Predictions of a model fitted to DFT for materials that may not exist (not calculations)

Y3NiTe2 (space group Fd-3m) by ML-r2SCAN+rVV10 => wavelength of the dip in R(λ) 594 nm
Na6CoNi2Ag3N6 (space group R3) by ML-r2SCAN => wavelength of the dip in R(λ) 531 nm
PdHfTe2 (space group Pmna) by ML-r2SCAN+rVV10 => wavelength of the dip in R(λ) 485 nm
Sc2MgZr4 (space group Cmmm) by ML-r2SCAN => wavelength of the dip in R(λ) 461 nm
Mg2PdCu3Sn4 (space group P-4m2) by ML-r2SCAN => wavelength of the dip in R(λ) 510 nm
CaCoGa6 (space group P4/mmm) by ML-r2SCAN => wavelength of the dip in R(λ) 641 nm
Mg4Zr3Mn14Ni2 (space group Cmm2) by ML-r2SCAN => wavelength of the dip in R(λ) 457 nm
Zr2Cu3Si6Pd (space group P4/mmm) by ML-r2SCAN => wavelength of the dip in R(λ) 477 nm
AgSbTe (space group P213) by ML-r2SCAN => wavelength of the dip in R(λ) 526 nm
Ca2Mn6Sn (space group P-3m1) by ML-r2SCAN => wavelength of the dip in R(λ) 460 nm
Fe2ZnSi (space group P4/mmm) by ML-r2SCAN => wavelength of the dip in R(λ) 485 nm
Mo2Pd3Pt (space group Pmm2) by ML-r2SCAN => wavelength of the dip in R(λ) 608 nm
Ti5BeCu3Ni4Sn3 (space group P-3) by ML-r2SCAN => wavelength of the dip in R(λ) 542 nm
NaY6AgTe2S2 (space group Immm) by ML-r2SCAN+rVV10 => wavelength of the dip in R(λ) 424 nm
Ca2In6Ge (space group P-3m1) by ML-r2SCAN => wavelength of the dip in R(λ) 507 nm
ScCuB4 (space group Pbam) by ML-r2SCAN => wavelength of the dip in R(λ) 507 nm
Mg4RuIrGe2 (space group P-6m2) by ML-r2SCAN => wavelength of the dip in R(λ) 501 nm
Y2Zn15Ga2 (space group R-3m) by ML-r2SCAN => wavelength of the dip in R(λ) 670 nm
MoIn4 (space group Im-3m) by ML-r2SCAN => wavelength of the dip in R(λ) 562 nm
Sr4Sn9Se8 (space group P-3c1) by ML-r2SCAN+rVV10 => wavelength of the dip in R(λ) 549 nm
ZnSbMoIrPd2 (space group F-43m) by ML-r2SCAN => wavelength of the dip in R(λ) 555 nm
SrZrCd4Ge2Pt7 (space group F-43m) by ML-r2SCAN => wavelength of the dip in R(λ) 519 nm
AlLa2Te3 (space group P-3m1) by ML-r2SCAN+rVV10 => wavelength of the dip in R(λ) 586 nm
ZrSc4Co5 (space group P4/mmm) by ML-r2SCAN => wavelength of the dip in R(λ) 616 nm